ML-r2SCAN+U and HSE06 predicts that Mo3Fe2Ti3Mg4P12O48 (space group P-1) has an ionic permittivity of 5.5.

ML-r2SCAN and HSE06 gives Ag2TeF6 (space group P42/mnm) an ionic permittivity of 6.3.